Machine-learning estimates for materials that may not exist (not simulated directly)

formula; space group; system; method; result
BrO6P2Pm; I4/mmm, no. 139; -; ML-r2SCAN+rVV10 shifted to the HSE06 gap; birefringence (λ = 589 nm) 0.080
Ag2SiTe3; Cmc2_1, no. 36; at 300 K; ML-r2SCAN+rVV10; lattice thermal conductivity including grain-boundary scattering (100 nm grains) 0.420 W/m·K